Predictions of a model fitted to DFT for real and hypothetical materials (not simulated directly)

ScNiP<sub>4</sub> in F-43m | ML-r2SCAN meta-GGA | reflectance at 550 nm 45.2 %
ZrMn4NbSiGe in P-3, trigonal | ML-r2SCAN meta-GGA | reflectance at 550 nm 53.6 %